Properties predicted by machine learning for known or invented materials (not simulated directly).

Formula & Method & Remark & Electron barrier [eV] \\
\hline
ML MoSi2N4 in contact with VTe2 & ML-r2SCAN+rVV10 with HSE06 band edges & this method failed a lab check & 1.1 \\
ML SnS2 in contact with Ag(111) & ML-r2SCAN+rVV10 with HSE06 band edges & this method failed a lab check & 0.1 \\